Properties predicted by machine learning for known or invented materials (not simulated directly)

ML-r²SCAN gives amorphous B<sub>16.7</sub>Al<sub>11</sub>Si<sub>10.2</sub>O<sub>62</sub> (remark: a learned potential made the glass) a total dielectric constant (electronic + ionic) of 4.5.

ML-r²SCAN+rVV10 gives the (10-2) surface of Zn2Cd2Cu4Si2GeTe12 (P1) (from the bulk band edges) an ionization potential of 5.0 eV.

ML-r²SCAN predicts that the (010) surface of BiSc<sub>2</sub>SbO<sub>8</sub> (Cmmm) (from the bulk band edges) has an ionization potential of 7.8 eV.

ML-r²SCAN+rVV10 predicts that amorphous Sb29Si8Se31Te32 (remark: a learned potential made the glass) has a density (d) of 5.1 g/cc.

ML-r²SCAN+rVV10 gives cubic Lu<sub>2</sub>Sn<sub>2</sub>O<sub>7</sub>(110)/tetragonal SnO(001) (remark: this method failed a lab check) a work of separation of 0.4 J m⁻².

ML-r²SCAN+rVV10 predicts that the NiSi<sub>2</sub>(111)–monolayer PdS<sub>2</sub> interface has an unrelaxed W<sub>sep</sub> of 1.1 J m⁻².

ML-r²SCAN gives one magnesium and one yttrium atom with their lattice sites swapped in YMg<sub>2</sub>S<sub>3</sub> (P-3m1) (charge: 0) a close anti-site pair energy of -0.2 eV.

ML-r²SCAN+rVV10 with HSE06 band edges gives P4/mmm MnPd(101) on Fm-3m CaO(100) (remark: this method failed a lab check) an n-type barrier height of 2.4 eV.

ML-GGA-PBEsol gives In<sub>8</sub>Sn<sub>2</sub>Te<sub>7</sub> (Pmna) a rigidity modulus of 15 GPa.

ML-r²SCAN gives Pt3W(PO4)6 (R3) (remark: without LO-TO splitting) an ω<sub>max</sub>(Γ) of 1249 cm^-1.

ML-r²SCAN+rVV10 gives Pu<sub>2</sub>Se<sub>3</sub> (Pnma) a heat of formation of -2.0 eV per atom.

ML-r²SCAN+U predicts that La<sub>2</sub>NiZrO<sub>6</sub> (P2<sub>1</sub>/c) has a hole effective mass m<sub>p</sub>* of 4 mₑ.

ML-r²SCAN gives Mo<sub>5</sub>Zr<sub>3</sub> (R-3m) a predicted energy gap of 0.0 eV.

ML-HSE gives Mg<sub>2</sub>CO<sub>4</sub> (Imma) a high-frequency relative permittivity of 2.6.

ML-r²SCAN+rVV10 with HSE06 band edges gives Fm-3m NdN(100) on P4/nmm BaZrN2(001) (remark: 4f levels left out) a VBM of the film relative to the substrate of 0.6 eV.

ML-r²SCAN gives the (001) surface of CaTa2O4 (Cmcm) a vacuum work function of 2.9 eV.